{"compound": "Tm2Al2Ag4Te5S3", "space_group": "P-1, no. 2", "system": "Cl substituting for Te, Δμ at the growth limit of lowest defect ΔHf", "method": "ML-r²SCAN+rVV10 with HSE06 band edges", "remark": "further charges may be stable", "formation energy with the Fermi level at midgap [eV]": 1.1}
{"compound": "RbUVO6", "space_group": "P2_1/c, no. 14", "system": "N substituting for O", "method": "an ML model of the study of a defect (r²SCAN, against HSE06's band edges)", "remark": "further charges may be stable", "defect formation energy at mid-gap under the most favorable growth conditions [eV]": 3.7}
{"compound": "AgNa2NbTe4", "space_group": "P-42m, no. 111", "system": "H at an interstitial site", "method": "an ML model of the study of a defect (r²SCAN, against HSE06's band edges)", "remark": "further charges may be stable", "defect formation energy at mid-gap under the most favorable growth conditions [eV]": 1.9}
{"compound": "La3YO6", "space_group": "R-3", "system": "Zn on La's site, in the growth that favours it most", "method": "ML-r²SCAN with HSE06 band edges", "remark": "further charges may be stable", "formation energy with the Fermi level at midgap [eV]": 1.4}
{"compound": "ReTe2", "space_group": "P-1, no. 2", "system": "Fe at an interstitial site", "method": "an ML model of the study of a defect (r²SCAN+rVV10, against HSE06's band edges)", "remark": "further charges may be stable", "defect formation energy at mid-gap under the most favorable growth conditions [eV]": 2.2}
{"compound": "KLiZnS2", "space_group": "I-4m2", "system": "interstitial Cd", "method": "an ML model of the study of a defect (r²SCAN+rVV10, against HSE06's band edges)", "remark": "further charges may be stable", "defect formation energy at mid-gap under the most favorable growth conditions [eV]": 2.7}
{"compound": "SrSi4O9", "space_group": "C2/m", "system": "interstitial Si, in the growth that favours it most", "method": "ML-r²SCAN with HSE06 band edges", "remark": "further charges may be stable", "formation energy with the Fermi level at midgap [eV]": 3.8}
{"compound": "LuTaO4", "space_group": "C2/c, no. 15", "system": "N substituting for O, Δμ at the growth limit of lowest defect ΔHf", "method": "ML-r²SCAN with HSE06 band edges", "remark": "further charges may be stable", "formation energy with the Fermi level at midgap [eV]": 1.4}